Surrogate-model predictions

hexagonal vanadium phosphide (10-10) deposited on emplectite BiCuS2 (001) by ML-predicted r²SCAN+rVV10 (remark: this method failed a lab check: work of separation) => ideal work of separation 1.05 J m⁻²